Estimated by a model fitted to DFT

Task: estimate the ML-predicted r2SCAN+rVV10 result for P-6m2 MoP(0001) on Pm-3m TbHg(100).
Answer: ideal work of separation (W_sep) 3.83 J/m²

Task: estimate the ML-predicted r2SCAN+rVV10 result for the Pb(001)/rock salt-type TaN(001) interface (remark: this method has passed no lab check, and failed one on pairs that react).
Answer: separation work 1.02 J/m²

Q: What does ML-predicted r2SCAN+rVV10 give for a LaCu2(0001)/Ti3Al(10-10) junction?
A: The ideal work of separation (W_sep) is 3.43 J/m².

Q: What does ML-predicted r2SCAN+rVV10 give for an Ag(100)/AlNbO4(001) junction (remark: this method failed a lab check: work of separation)?
A: The ideal work of separation (W_sep) is 0.64 J/m².

Q: What does ML-predicted r2SCAN+rVV10 give for Fm-3m KH(100) on Cmcm Sr2Ta2O7(010)?
A: The ideal work of separation (W_sep) is 0.6 J/m².

Q: What does ML-predicted r2SCAN+rVV10 give for the Al3Sc(111)/Ga-terminated Ti2GaC(0001) interface (remark: this method has passed no lab check, and failed one on pairs that react)?
A: The separation work is 2.47 J/m².

Q: What does ML-predicted r2SCAN+rVV10 give for a LaRh2(110)/BaHBr(001) junction (remark: this method failed a lab check: work of separation)?
A: The ideal work of separation (W_sep) is 0.65 J/m².

Task: estimate the ML-predicted r2SCAN+rVV10 result for a TaB2(10-12)/TiRu(100) junction.
Answer: ideal work of separation (W_sep) 5.42 J/m²

Q: What does ML-predicted r2SCAN+rVV10 give for an YbPd(111)/YCu5(11-21) junction?
A: The ideal work of separation (W_sep) is 2.77 J/m².

Task: estimate the ML-predicted r2SCAN+rVV10 result for a Ni2Si(100)/Hf2N2S(01-11) junction (remark: this method failed a lab check: work of separation).
Answer: ideal work of separation (W_sep) 2.15 J/m²

Task: estimate the ML-predicted r2SCAN+rVV10 result for an Ir4Si5(001)/NbTe4(111) junction.
Answer: ideal work of separation (W_sep) 1.42 J/m²

Task: estimate the ML-predicted r2SCAN+rVV10 result for a body-centered cubic W(110)/ThOSe(001) junction (remark: this method failed a lab check: work of separation).
Answer: ideal work of separation (W_sep) 1.51 J/m²

Q: What does ML-predicted r2SCAN+rVV10 give for Pb(001) on Y2Si2O7(111) (thortveitite structure) (remark: this method failed a lab check: a work of adhesion's change between two substrates)?
A: The separation work is 0.42 J/m².

Task: estimate the ML-predicted r2SCAN+rVV10 result for a MgCu2(111)/Ta5Ge3(110) junction.
Answer: ideal work of separation (W_sep) 3.48 J/m²

Task: estimate the ML-predicted r2SCAN+rVV10 result for a WC(10-10)/LaYO3(100) junction (remark: this method failed a lab check: work of separation).
Answer: ideal work of separation (W_sep) 1.71 J/m²

Q: What does ML-predicted r2SCAN+rVV10 give for R-3m Sr2NI(10-14) on P4mm BaTiO3(210)?
A: The ideal work of separation (W_sep) is 2.15 J/m².

Q: What does ML-predicted r2SCAN+rVV10 give for a ZrTe5(010)/Y2BiO2(101) junction?
A: The ideal work of separation (W_sep) is 0.82 J/m².

Task: estimate the ML-predicted r2SCAN+rVV10 result for a FePt(100)/Ti3Al(10-10) junction.
Answer: ideal work of separation (W_sep) 5 J/m²

Task: estimate the ML-predicted r2SCAN+rVV10 result for a LaCuOSe(102)/TiPtGe(110) junction.
Answer: ideal work of separation (W_sep) 1.78 J/m²

Q: What does ML-predicted r2SCAN+rVV10 give for the Sb(0001)/LaB6(111) interface (remark: this method has passed no lab check, and failed one on pairs that react)?
A: The separation work is 0.54 J/m².

Task: estimate the ML-predicted r2SCAN+rVV10 result for a CuInSe2(110)/Ba2BiSbO6(11-20) junction.
Answer: ideal work of separation (W_sep) 0.64 J/m²

Task: estimate the ML-predicted r2SCAN+rVV10 result for Pm-3m BaZrO3(100) on F-43m AlAs(100).
Answer: ideal work of separation (W_sep) 1.79 J/m²

Q: What does ML-predicted r2SCAN+rVV10 give for a Zn2SnO4(010) [spinel (110)]/CaCl2(010) junction?
A: The ideal work of separation (W_sep) is 1.04 J/m².

Q: What does ML-predicted r2SCAN+rVV10 give for an YPtSb(100)/LiC(101) junction?
A: The ideal work of separation (W_sep) is 0.92 J/m².

Task: estimate the ML-predicted r2SCAN+rVV10 result for I41/amd Sn(110) on Pm-3m ZrIr3(111).
Answer: ideal work of separation (W_sep) 3.21 J/m²

Task: estimate the ML-predicted r2SCAN+rVV10 result for a Ti2AlC(0001)/Ca2AsI(0001) junction (remark: this method failed a lab check: work of separation).
Answer: ideal work of separation (W_sep) 0.88 J/m²

Q: What does ML-predicted r2SCAN+rVV10 give for a hexagonal Co(0001)/Pd2B(110) junction?
A: The ideal work of separation (W_sep) is 2.88 J/m².

Q: What does ML-predicted r2SCAN+rVV10 give for a SrTl(110)/monoclinic Ga2O3(100) junction (remark: this method failed a lab check: work of separation)?
A: The ideal work of separation (W_sep) is 1.2 J/m².

Task: estimate the ML-predicted r2SCAN+rVV10 result for a CaIr2P2(0001)/ZrSe2(0001) junction.
Answer: ideal work of separation (W_sep) 0.95 J/m²

Task: estimate the ML-predicted r2SCAN+rVV10 result for a ZrPtGe(100)/MgCu2(100) junction.
Answer: ideal work of separation (W_sep) 3.08 J/m²

Q: What does ML-predicted r2SCAN+rVV10 give for the Ba(110)/YF3(010) interface (remark: this method failed a lab check: a work of adhesion's change between two substrates)?
A: The separation work is 0.51 J/m².

Q: What does ML-predicted r2SCAN+rVV10 give for the Rh(001)/CeO2(110) interface (remark: this method failed a lab check: a work of adhesion's change between two substrates)?
A: The separation work is 1.96 J/m².